# Approximate values from a learned model for known or invented materials (not first-principles results)

RbBe6TlCd3SnTe11 (C2/m) by ML-r2SCAN+rVV10 -> energy distance from the lowest conduction band to the next 0.24 eV
Li5ScS4 (R-3) by ML-r2SCAN+rVV10 -> energy distance from the lowest conduction band to the next 0.13 eV
ScTaO4 (scandium tantalate) (P-1) by ML-r2SCAN -> energy distance from the lowest conduction band to the next 0.07 eV
MgZn2Te3 (Cc) by ML-r2SCAN+rVV10 -> energy distance from the lowest conduction band to the next 0.39 eV
C18H34ZnN4O14 (P-1) by ML-r2SCAN+rVV10 -> energy distance from the lowest conduction band to the next 0.15 eV
SrPtUO6 (P-31c) by ML-r2SCAN -> energy distance from the lowest conduction band to the next 0.00 eV
C12H17NO3Te (P-1) by ML-r2SCAN+rVV10 -> energy distance from the lowest conduction band to the next 0.10 eV
KMgBr3 (P63/mmc) by ML-r2SCAN+rVV10 -> energy distance from the lowest conduction band to the next 0.79 eV
LiBaInO3 (P2_1/m) by ML-r2SCAN -> energy distance from the lowest conduction band to the next 1.34 eV
Sr2H2ICl (P4mm) by ML-r2SCAN+rVV10 -> energy distance from the lowest conduction band to the next 0.72 eV
CsLi4VFeHO7 (P-1) by ML-r2SCAN -> energy distance from the lowest conduction band to the next 0.07 eV
Ba3Sb2P4 (P2_1/c) by ML-r2SCAN -> energy distance from the lowest conduction band to the next 0.01 eV